Estimated by a model fitted to DFT

{"formula": "monoclinic hafnium oxide", "case": "complex formed by iron in an interstitial position and an yttrium-on-hafnium substitution", "xc": "ML-predicted HSE", "remark": "shallow levels aren't counted", "(3+/2+) defect level above the top of the valence band [eV]": 1.01}